Crystal	Space group	Case	Functional	Remark	Result
PdCu3(100) contact to ZnGeN2(100)	-	-	ML-r2SCAN+rVV10 with HSE06 band edges	this method failed a lab check	electron barrier 1.54 eV
non-crystalline (TiO2)0.789(SnO2)0.158(Y2O3)0.053	-	-	ML-r2SCAN	a learned potential made the glass	static dielectric constant 26.2
MgS1−xSex (x = 0.5)–Ge heterointerface (substrate: In0.6875Ga0.3125Sb(001))	-	-	ML-HSE06 with spin–orbit coupling	this method failed a lab check	electron barrier from the first layer into the second -1.13 eV
monoclinic SrMo2O6	No. 14	-	ML-HSE06	-	electronic permittivity 6.07
rhombohedral Sn16PoS31	No. 160	at T = 300 K	ML-r2SCAN	-	isotopically pure lattice thermal conductivity 3.5 W/(m K)
triclinic CaNb4VO12	No. 1	-	ML-r2SCAN+U and HSE06	-	static dielectric constant 26.2
rhombohedral Na3ScF6	No. 146	-	ML-r2SCAN	-	electronic permittivity 1.95
BaTiO3–LaxBi1−xInO3 (x = 0.5) heterointerface (substrate: BaTiO3(001))	-	-	an ML model of a dielectric-dependent hybrid with spin–orbit coupling	this method failed a lab check	hole barrier from the first layer into the second -0.54 eV
triclinic RbY(SeO3)Cl2	No. 2	-	ML-r2SCAN	-	electronic permittivity 2.71
P-3m1 SnSe2(0001) on Pmc21 ScAlN2(010) [wurtzite (10-10)], fit 2	-	-	ML-r2SCAN+rVV10 with HSE06 band edges	-	valence offset (film less substrate) -0.17 eV
monoclinic Sr3La8CoN24	No. 5	-	ML-r2SCAN	-	estimated band gap 0.00 eV
trigonal YNiPuO6	No. 163	-	ML-HSE06	-	estimated band gap 2.72 eV
non-crystalline (La2O3)0.429(ZrO2)0.4(SiO2)0.171	-	-	ML-r2SCAN+rVV10	a learned potential made the glass	density 5.70 g/cm³
a-Fe80Ni7B13 (at.%)	-	-	ML-r2SCAN	a learned potential made the glass; the modulus is about 15% above a fully relaxed glass's	Young's modulus 158 GPa
NbP(001) contact to AlGa3N4(010) [wurtzite (11-20)]	-	-	ML-r2SCAN+rVV10 with HSE06 band edges	this method failed a lab check	electron barrier 1.39 eV
Pt(111) contact to SrIn2P2(10-10), fit 4	-	-	ML-r2SCAN+rVV10 with HSE06 band edges	this method failed a lab check	electron barrier 1.34 eV